Values estimated by a neural network for materials that may not exist (not calculations).

We ran ML-r2SCAN meta-GGA on ScRe2 on F-terminated diamond(001) and found that its interface energy is -1.80 J/m².